Ni$_{3}$Sn$_{4}$ (C2/m, No. 12) by ML-r²SCAN → vibrational Helmholtz free energy at 100 K 22.1 meV atom⁻¹
NiMoO$_{4}$ (Cc, No. 9) by ML-r²SCAN → vibrational Helmholtz free energy at 100 K 70.4 meV atom⁻¹